Ca2MnAlS5 in Cmc21 / ML-r2SCAN / bulk modulus: 50.7 GPa
rhombohedral MgPdO₃ in R3c, neutral Mg vacancy, Mg-rich limit / ML-r2SCAN / defect formation energy: 8.29 eV
monoclinic Ta₃Co₄SbO₁₆ in P2₁/c / ML-r2SCAN (remark: without LO-TO splitting) / top optical phonon: 851 cm-1
rhombohedral Zn₇MnHf₈F₄₈ in R3̄ / ML-PBE0 / energy of formation: -3.48 eV/atom
tetragonal YGeHfSi₂ in I4̄m2 / ML-r2SCAN / plasma frequency: 4.14 eV
amorphous La85Na15 oxide / ML-r2SCAN with HSE06's shift (remark: a learned potential made the glass; this method failed a lab check) / estimated Tauc gap: 4.71 eV
ZrSi₃/a-HfO₂ / ML-r2SCAN (remark: a learned potential made the glass; this method failed a lab check) / effective work function: 3.79 eV
Fm-3m TbAs(100) on P63/mmc Li3As(10-10) / ML-r2SCAN+rVV10 with HSE06 band edges (remark: this method failed a lab check; 4f levels left out) / electron barrier: 0.46 eV